Estimated by a model fitted to DFT

According to ML-r2SCAN+rVV10, an orthorhombic bismuth oxysulfide (110)/tetragonal PrSF (001) stack has a work of separation W_sep of 0.52 J/m2.

At the ML-r2SCAN+rVV10 level, a tetragonal zirconium trialuminide (101)/cubic rubidium selenide (110) stack (remark: this method failed a lab check: work of separation) shows a work of separation W_sep of 0.65 J/m2.

At the ML-r2SCAN+rVV10 level, Pm-3m NbRh3(110) on P63/mmc LiO(0001) (remark: this method failed a lab check: work of separation) shows a work of separation W_sep of 4.73 J/m2.

According to ML-r2SCAN+rVV10, Pm-3m ScPt(110) on Fm-3m NaH(100) (remark: this method failed a lab check: work of separation) has a work of separation W_sep of 0.69 J/m2.

At the ML-r2SCAN+rVV10 level, an orthorhombic V3B4 (112)/orthorhombic platinum silicide (101) stack shows a work of separation W_sep of 3.24 J/m2.

At the ML-r2SCAN+rVV10 level, Pm-3m ThTe(110) on Fm-3m TaN(100) shows a work of separation W_sep of 1.67 J/m2.

According to ML-r2SCAN+rVV10, P63/mmc SrIn2P2(0001) on R-3m KTbS2(0001) has a work of separation W_sep of 0.36 J/m2.

At the ML-r2SCAN+rVV10 level, a hexagonal zirconium (0001)/hexagonal La10Si8O3 (10-10) stack shows a work of separation W_sep of 2.63 J/m2.

At the ML-r2SCAN+rVV10 level, P63/m Ti3Se4(10-10) on Pm-3m CsCl(110) (remark: this method failed a lab check: work of separation) shows a work of separation W_sep of 0.65 J/m2.

According to ML-r2SCAN+rVV10, a monoclinic niobium ditelluride (20-1)/hexagonal ruthenium (0001) stack has a work of separation W_sep of 1.92 J/m2.

At the ML-r2SCAN+rVV10 level, zinc (0001)/TaN-terminated ditantalum nitride (10−11) (remark: this method has passed no lab check, and failed one on pairs that react) shows a work of separation W_sep of 2.01 J/m2.

According to ML-r2SCAN+rVV10, P42/nmc ZrO2(101) on Cc Ga2S3(010) has a work of separation W_sep of 0.56 J/m2.